crystal & symmetry & case & functional & median mean free path (MFP) of heat-conducting phonons [nm] \\
\hline
monoclinic LuInSO$_6$ & C2/c, monoclinic & calculated at 300 K & ML-r2SCAN & 41 \\
Ca5Se4S & I4/mmm & at 300 K & ML-r2SCAN+rVV10 & 40 \\
Eu2TbTaO6 & Cm & temperature: 300 K & ML-r2SCAN & 38 \\
orthorhombic C$_8$H$_6$Br$_2$O & P2$_1$2$_1$2$_1$, orthorhombic & calculated at 300 K & ML-r2SCAN & 12.9 \\
rhombohedral Hf$_3$Fe$_6$Pt$_3$O$_{20}$ & R3m, rhombohedral & calculated at 300 K & ML-r2SCAN & 50 \\
tetragonal Ag$_3$VTe$_2$Se$_2$ & P4$_3$, tetragonal & calculated at 300 K & ML-r2SCAN+rVV10 & 44 \\
monoclinic PtSnS$_3$ & C2/m, monoclinic & calculated at 300 K & ML-r2SCAN+rVV10 & 51 \\
cubic K$_2$O & Fm-3m, cubic & calculated at 300 K & ML-r2SCAN & 9.0 \\
orthorhombic SrCu$_8$Sn$_3$Pb$_{24}$S$_{32}$ & C222, orthorhombic & calculated at 300 K & ML-r2SCAN & 10.0 \\
BaBi3 & C2/m & at 300 K & ML-r2SCAN & 12.8 \\
tetragonal MgInGaTe$_4$ & I-4, tetragonal & calculated at 300 K & ML-r2SCAN & 68 \\
tetragonal Tb$_2$O$_2$Te & I4/mmm, tetragonal & calculated at 300 K & ML-r2SCAN & 9.5 \\